Predictions of a model fitted to DFT for materials that may not exist (not simulated directly):

At the ML-DFT-r2SCAN level, FeOsTe4 (P2/m) shows a ΔEf of -0.1 eV atom⁻¹.

At the ML-r2SCAN+rVV10 level, Pt(110) [Fm-3m] on Pt(111) [Fm-3m], fit 2 (remark: this method failed a lab check) shows a separation work of 4.2 J/m².

At the ML-r2SCAN with HSE06 band edges level, the TiCu2Al–c-BN(001) interface (remark: this method failed a lab check) shows a Schottky barrier to the conduction band of 3.1 eV.

According to ML-DFT-r2SCAN, the (010) surface of LiZnBeAlS4 (Pc) has a ΔE_ads(OOH) at the r²SCAN level of 4.0 eV.